Surrogate-model predictions

Cmcm Hf3AlN(021) on a Fm-3m CdF2(111) substrate / estimated r2SCAN+rVV10 (remark: this method failed a lab check: work of separation) / W_sep: 2.47 J/m^2
Nb(110) coating on diamond-structured C(111) / estimated r2SCAN+rVV10 (remark: this method failed its lab check) / W_sep: 2.98 J/m^2
Im-3m Nb(100) on a C2/c BiO2(11-1) substrate / estimated r2SCAN+rVV10 (remark: this method failed a lab check: work of separation) / W_sep: 5.33 J/m^2
Fm-3m Co2FeAl(111) on P-3m1 La2O2Se(0001) / estimated r2SCAN+rVV10 (remark: this method failed a lab check: work of separation) / W_sep: 2.38 J/m^2
Mg(0001) coating on Mo2C(101) / estimated r2SCAN+rVV10 (remark: this method has passed no lab check, and failed one on pairs that react) / W_sep: 2.63 J/m^2
P-4m2 AlInAs2(100) [zincblende (110)] on an I4/mmm Pr2O2Te(103) substrate / estimated r2SCAN+rVV10 / W_sep: 0.91 J/m^2
Pm-3m LaSn3(100) on I4/mcm CuAl2(101) / estimated r2SCAN+rVV10 / W_sep: 1.7 J/m^2
Pm-3m RbCaF3(110) on a P-3m1 MgCl2(0001) substrate / estimated r2SCAN+rVV10 / W_sep: 0.2 J/m^2
Nb(110) on VSi2(11−21) (C40 structure) / estimated r2SCAN+rVV10 (remark: this method has passed no lab check, and failed one on pairs that react) / W_sep: 4.11 J/m^2
P-3m1 CaZn2P2(10-11) on a Cmc21 Cs2S3(010) substrate / estimated r2SCAN+rVV10 / W_sep: 0.4 J/m^2
P-3m1 CaMg2Sb2(0001) on a R-3m KTbS2(0001) substrate / estimated r2SCAN+rVV10 / W_sep: 0.27 J/m^2
R-3m KErTe2(10-14) on a P-3m1 SrZn2P2(10-11) substrate / estimated r2SCAN+rVV10 / W_sep: 0.5 J/m^2
P4/mmm TaRu(101) on a C2/m Nb2Se(100) substrate / estimated r2SCAN+rVV10 / W_sep: 2.88 J/m^2
NiAl(110) on PtSi(011) (MnP structure) / estimated r2SCAN+rVV10 (remark: this method has passed no lab check, and failed one on pairs that react) / W_sep: 2.44 J/m^2
P6/mmm YB2(10-11) on a Fm-3m Ag(110) substrate / estimated r2SCAN+rVV10 / W_sep: 2.03 J/m^2
Cmcm YBO3(100) on Fm-3m Mg2Ge(110) / estimated r2SCAN+rVV10 / W_sep: 1.3 J/m^2